At the ML-HSE06 + spin-orbit coupling level, the interface of InGaSb (12.5% In) with InAlAs (75% In) on a (001) InP substrate (remark: this method failed a lab check) shows a conduction band offset of In0.75Al0.25As with respect to In0.125Ga0.875Sb of -0.60 eV.